| compound | method | remark | density [g/cm³] |
|---|---|---|---|
| amorphous Ti$_{66}$Ta$_{34}$ alloy | ML-DFT (r2SCAN) | a learned potential made the glass | 8.7 |